Surrogate-model predictions

diamond-cubic Ge (Fd-3m), magnesium on the germanium site beside gold at a germanium site
functional: estimated HSE06
remark: shallow levels aren't counted
-1/-2 ionization level above the VBM: 0.31 eV

wurtzite AlN, one Fe atom in place of a host Al atom paired with an empty N lattice site at nearest-neighbour distance
functional: ML-estimated HSE06
remark: shallow levels aren't counted
ε(+1/0) referenced to the valence band edge: 2.17 eV

h-BN, In on B's site next to W on B's site
functional: ML-estimated HSE06
remark: shallow levels aren't counted
+3/+2 charge-state transition energy above the VBM: 0.81 eV

zinc-blende GaP, Zn substituting for Ga paired with an extra Ni atom between lattice sites at nearest-neighbour distance
functional: ML-HSE06
remark: shallow levels aren't counted
transition level above valence band (0/-1): 1 eV

2H-WSe2 (P63/mmc), Mg occupying one W site next to Mg substituting for W
functional: surrogate HSE06
remark: shallow levels aren't counted
transition level above valence band (-1/-2): 0.81 eV

bixbyite In2O3, S_O substitutional defect and S occupying one O site on neighbouring sites
functional: ML-estimated HSE06
remark: shallow levels aren't counted
(+4/+2) level measured from the valence band maximum: 0.92 eV

anatase TiO2, K_Ti-Fe_i pair
functional: ML-estimated HSE06
remark: shallow levels aren't counted
transition level above valence band (+2/+1): 1.37 eV

β-Ga2O3 (C2/m), B_Ga substitutional defect directly beside K at a site normally held by Ga
functional: surrogate HSE06
remark: shallow levels aren't counted
ε(-1/-2) − E_V: 1.9 eV

HfZrO4 (Pc), substitutional lanthanum on the zirconium sublattice beside carbon in place of one zirconium atom, an ordered alloy
functional: ML-estimated HSE06
remark: shallow levels aren't counted
+3/+2 ionization level above the VBM: 0.41 eV

4H-SiC, substitutional F on the C sublattice beside B replacing a Si atom
functional: estimated HSE06
remark: shallow levels aren't counted
position of the +1/0 level above the VBM: 1.9 eV

bixbyite Sc2O3, nearest-neighbour pair of a single Sc vacancy and the Fe_Sc substitutional defect
functional: estimated HSE06
remark: shallow levels aren't counted
transition level above valence band (+2/+1): 0.62 eV

zinc-blende GaAs (F-43m), antimony on the gallium site paired with a gallium vacancy
functional: ML-predicted HSE06
remark: shallow levels aren't counted
+1/0 charge-state transition energy above the VBM: 0.03 eV

α-Al2O3, substitutional C on the O site and a vacancy left by a missing Al atom on neighbouring sites
functional: surrogate HSE06
remark: shallow levels aren't counted
transition level above valence band (-1/-3): 4.65 eV

polar orthorhombic HfO2, Al on Hf's site next to Na on Hf's site
functional: ML-HSE06
remark: shallow levels aren't counted
energy of the -1/-2 transition above the valence band top: 1.34 eV

diamond cubic Si (Fd-3m), Ag on Si's site next to interstitial N
functional: ML-HSE06
remark: shallow levels aren't counted
0/-1 ionization level above the VBM: 0.78 eV

zinc-blende ZnSe, interstitial Cl beside Hf in place of one Zn atom
functional: ML-predicted HSE06
remark: shallow levels aren't counted
transition level above valence band (+1/0): 2.27 eV

C (Fd-3m), Be substituting for C with a single Cl interstitial as its nearest neighbour
functional: ML-estimated HSE06
remark: shallow levels aren't counted
ε(0/-1) referenced to the valence band edge: 2.09 eV

zinc-blende ZnS (F-43m), Mg on Zn's site next to Ti on Zn's site
functional: surrogate HSE06
remark: shallow levels aren't counted
E(+2/+1) − E_VBM: 1.37 eV

InGaZnO4 (P2/m), As_Ga substitution paired with rhenium on the zinc site, an ordered alloy
functional: surrogate HSE06
remark: shallow levels aren't counted
location of ε(+2/+1) above the valence band edge: 2.55 eV

hexagonal La2O3, Al_La-Zn_La pair
functional: estimated HSE06
remark: shallow levels aren't counted
energy of the +2/+1 transition above the valence band top: 0.61 eV

bixbyite Y2O3, C on Y's site next to Ga on O's site
functional: ML-estimated HSE06
remark: shallow levels aren't counted
ε(+2/0) referenced to the valence band edge: 3.18 eV

rutile SnO2, C_O-Sb_Sn complex
functional: surrogate HSE06
remark: shallow levels aren't counted
+3/0 thermodynamic level (from VBM): 2.08 eV

zinc-blende GaSb, nearest-neighbor pair of a Ga interstitial and Cl substituting for Sb
functional: surrogate HSE06
remark: shallow levels aren't counted
transition level above valence band (0/-1): 0.73 eV

monoclinic ZrO2, C atom at an interstitial site beside Ge at a Zr site
functional: ML-HSE06
remark: shallow levels aren't counted
E(+4/+2) − E_VBM: 2.43 eV

ZB InP, V_In-Li_i complex
functional: estimated HSE06
remark: shallow levels aren't counted
transition level above valence band (0/-1): 0.28 eV

wurtzite GaN (P63mc), interstitial Ni atom and one Ca atom in place of a host Ga atom side by side
functional: ML-predicted HSE06
remark: shallow levels aren't counted
energy of the 0/-1 transition above the valence band top: 2.45 eV

β-Si3N4 (P63/m), Be on Si's site next to Ge on Si's site
functional: ML-predicted HSE06
remark: shallow levels aren't counted
transition level above valence band (-1/-2): 1.51 eV

Si2N2O (Cmc21), Hf atom occupying a Si site beside an As atom occupying an O site
functional: ML-estimated HSE06
remark: shallow levels aren't counted
ε(+3/+2) referenced to the valence band edge: 0.63 eV

rhombohedral LaAlO3 (R-3c), sodium replacing an aluminum atom beside magnesium substituting for aluminum
functional: surrogate HSE06
remark: shallow levels aren't counted
location of ε(0/-1) above the valence band edge: 0.6 eV

ceria (CeO2) (Fm-3m), Te_O substitution beside F at an O site
functional: surrogate HSE06
remark: shallow levels aren't counted
+3/+1 thermodynamic level (from VBM): 1.36 eV

alpha-quartz GeO2, nearest-neighbour configuration of the Cl interstitial and substitutional Br on the O site
functional: surrogate HSE06
remark: shallow levels aren't counted
ε(+1/0) above the valence band maximum: 2.54 eV

cubic AlAs, substitutional In on the Al site adjacent to Ti substituting for Al
functional: ML-HSE06
remark: shallow levels aren't counted
location of ε(+1/0) above the valence band edge: 1.02 eV